Estimated by a model fitted to DFT

polar orthorhombic HfO2, 1NN complex of Ta at a site normally held by Hf with substitutional Sc on the Hf site | ML-predicted HSE06 (remark: shallow levels aren't counted) | charge transition level (+1/0) below the conduction band minimum: 5.53 eV